Calculated results with some random noise added

Task: estimate the approximate r2SCAN result for interstitially diffusing Be [+2] in La2O3 (hexagonal) (remark: The lowest form's or the saddle's largest moves, in the smaller cell and then in HSE06, add up to over 0.8 Å, so HSE06's value is less sure).
Answer: kinetic barrier to long-range diffusion (within the (0 0 1) plane) 0.09 eV